ML-r2SCAN gives triclinic Hf2MgNiSbP3 (space group P1) an unscreened Drude plasma frequency ħω_p of 1.87 eV.
ML-r2SCAN predicts that rhombohedral HfMgSi4Ir2Rh2 (space group R3m) has a position of the lowest plasmon resonance of 21.4 eV.
ML-r2SCAN predicts that rhombohedral Ac3La4Y2Pd6 (space group R-3m) has a cohesive energy of 4.58 eV/atom.
ML-r²SCAN+SOC predicts that rhombohedral VHSe2 (space group R3m) has a spin-splitting energy ΔE (VB) of 23.89 meV.
ML-r²SCAN+rVV10 predicts that monoclinic Sr2SnGeAs (space group P21/c) has a L* of 67.4.
ML-r²SCAN with HSE06's shift gives melt-quenched amorphous ZrO2–MgO (95 mol% ZrO2, 5 mol% MgO) (remark: a learned potential made the glass; this method failed a lab check) an optical constant n at 633 nm of 2.191.
ML-r2SCAN predicts that rhombohedral Ca6HoIn(BO3)6 (space group R-3) has a hole eff. mass (c direction) of 8.4 mₑ.
ML-r²SCAN+rVV10 predicts that monoclinic Cr2Nb2Te5 (space group Cm) has an average volume per atom of 24.2 Å³ per atom.
ML-r2SCAN predicts that orthorhombic BaLaPt2Ga4 (space group Amm2) has an interband ε2 at 1.5 eV of 21.3.
ML-r2SCAN predicts that Be3ZnO4 (space group P4/mmm) has a Fröhlich polaron constant α of conduction electrons of 1.68.
ML-r²SCAN+rVV10 gives tetragonal Gd2Ho6P5Ir2 (space group I-4m2) a volume-specific absorption cross-section σ_abs/V of a small sphere in H₂O (400–700 nm) of 12.7 μm²/μm³.
ML-r2SCAN gives tetragonal Zn3Cu9Te5Pd (space group P4mm) an αs (opaque sample) of 53.3 %.
ML-r2SCAN predicts that monoclinic SbNSe (space group P21/c) has an estimated spin-orbit-corrected direct band-gap energy of 1.58 eV.
ML-r2SCAN predicts that orthorhombic Gd7LuO12 (space group I212121) has a bulk modulus B of 145 GPa.
ML-r2SCAN gives rhombohedral Sc6Ga9O10F25 (space group R3m) (300 K) a median MFP of heat-carrying phonons of 30.4 nm.
ML-r2SCAN predicts that orthorhombic W5Mo6Al (space group Immm) has an interband ε2 at 5 eV of 19.9.